Estimates from a network trained on simulations

Calculations on CaAu10Bi (Pmmm) with ML-r²SCAN yield an estimated bandgap energy of 0.00 eV.

With ML-LDA, we obtain for Zr18Cu3Re8P3 (Pmma) an estimated bandgap energy of 0.00 eV.